Formula, Symmetry, Method, Remark, Result
glassy CoTaY (atomic ratio Co:Ta:Y = 52:37:11), -, ML-r2SCAN meta-GGA, a learned potential made the glass; the modulus is about 15% above a fully relaxed glass's, Young's modulus 117 GPa
Ca2ZnSi2O7, "P-421m, no. 113", ML-r2SCAN+rVV10, -, hole mass 3 m_e